Estimated by a model fitted to DFT

formula	method	remark	interface separation energy [J m⁻²]
TmIn$_{3}$(100)/tetragonal PbTiO$_{3}$(100) stack	ML-r2SCAN+rVV10	this method failed a lab check: work of separation	1.67